A nitrogen atom occupying an oxygen lattice site in RaLa2CuO5 in No. 140 was studied in ML-r2SCAN with HSE06 band edges (remark: further charges may be stable), where its (0/+) charge transition level above the VBM equals 1.05 eV.
Within ML-r2SCAN+rVV10, Sr2RhAs2 in No. 12 is found to have a plasma frequency of 2.44 eV.
a-SiO2/a-HfO2 (oxide layer: 75% V + 25% Th) was studied in ML-r²SCAN (remark: a learned potential made the glass; this method failed a lab check; the HfO2 is largely crystalline), where its threshold voltage shift equals -0.238 V.
Ag4BiS5 in No. 87 was studied in ML-r²SCAN, where its G-modulus equals 24.3 GPa.
non-crystalline Si0.61Ba0.25Al0.14OxNy (N/(N+O) = 0.9) was studied in ML-r²SCAN (remark: a learned potential made the glass), where its DC dielectric constant equals 11.2.
Within ML-r2SCAN+rVV10, the Fm-3m Pt(111)/I-42d CuInS2(110) interface (remark: this method failed a lab check) is found to have a work of separation per unit area of 1.90 J m-2.
Within ML-r2SCAN+U, AcAlMoO6 in No. 149 is found to have a m_h* of 2.11 m₀.
Within ML-r2SCAN+rVV10, the 1L-PtS2/VTe2 interface is found to have an energy per unit area to separate the interface into unrelaxed slabs of 0.29 J m-2.
Within ML-r2SCAN+D4, KNa2CaBiO5 in No. 12 is found to have a compression modulus of 71 GPa.
the interface between Pd(001) and W2B(101) (CuAl2 structure) was studied in ML-r2SCAN+rVV10 (remark: this method failed a lab check), where its interface separation energy equals 5.04 J m-2.
Within ML-r²SCAN, V3B4 in No. 71 is found to have an average linear thermal expansion coefficient at 300 K of 5.2 ×10⁻⁶ K⁻¹.
Within ML-r²SCAN, ordered Ba5Si1.75Ge0.25N6 in No. 12 (remark: without LO-TO splitting) is found to have a highest-frequency Γ mode without LO–TO splitting of 883 cm-1.
Within ML-r2SCAN+rVV10, Zn2AuSbO6 in No. 53 is found to have an estimated band gap of 1.66 eV.
K2Al3PtC6N15 in P21 was studied in ML-HSE, where its estimated band gap equals 3.06 eV.
Fm-3m SnTe(111) on Pbcn CaB2O4(101) was studied in ML-r2SCAN+rVV10 (remark: this method failed a lab check), where its work of separation per unit area equals 0.34 J m-2.
Within ML-r²SCAN, the CaBePH (11-21) surface in No. 156 (from the bulk band edges) is found to have an ionization energy of 4.56 eV.
Within ML-r2SCANh, YTa7Nb7ReO40 in No. 8 is found to have a ΔH_f of -2.92 eV per atom.
Within ML-r²SCAN, CaGa4O7 in No. 31 (at 300 K) is found to have a k_L (no isotope scattering) of 2.10 W m⁻¹ K⁻¹.
The (001) surface of Y5Zr5Zn4Fe8B8 in Immm was studied in ML-r²SCAN, where its O adsorption energy (r2SCAN) equals -3.06 eV.
Within ML-r²SCAN, a dilute Ta solute in Fe in Im-3m is found to have an enthalpy of solution from the pure element of -0.12 eV.
TlCrGeSeS3 in No. 148 was studied in ML-HSE06 with spin-orbit coupling where it matters, over all directions, where its electron effective mass equals 1.07 m₀.
Within ML-r2SCAN+rVV10, C10H8HgCl2N2S2 in No. 15 is found to have an estimated band gap of 2.96 eV.
MnGeCl4 in No. 63 was studied in ML-r2SCAN+rVV10, where its electron effective mass equals 0.88 m₀.
Within ML-r2SCAN and r2SCAN+rVV10, ordered Mg0.5Cd0.5Se in No. 26 is found to have a static k value of 8.0.
Within ML-r2SCAN+rVV10, the Pm-3m ScRh3(100)/R-3m BaGeF6(10-10) interface (remark: this method failed a lab check) is found to have a work of separation per unit area of 0.67 J m-2.
Bi2BaO4 in No. 135 was studied in ML-r²SCAN (remark: without LO-TO splitting), where its highest-frequency Γ mode without LO–TO splitting equals 647 cm-1.
the P-4m2 InGaSb2(100) [zincblende (110)]/R-3m BaSiF6(11-20) interface was studied in ML-r2SCAN+rVV10 (remark: this method failed a lab check), where its work of separation per unit area equals 0.27 J m-2.
Within ML-r2SCAN+rVV10 with HSE06 band edges, the interface between Pd(001) and LaOCl(001) (matlockite structure) is found to have an n-type Schottky barrier of 2.13 eV.
A dilute Ta solute in Sm in Im-3m was studied in ML-r²SCAN, where its enthalpy of solution from the pure element equals 1.46 eV.
Sc3Rh2In3 in No. 189 was studied in ML-r²SCAN, where its ΔH_f equals -0.75 eV per atom.
a Re/4H-SiC(000-1) Schottky junction was studied in ML-r²SCAN, where its interfacial energy γ equals 1.85 J m-2.
Within ML-r2SCAN+U, Ag3FeBr2F6 in No. 5 is found to have a plasma frequency of 1.00 eV.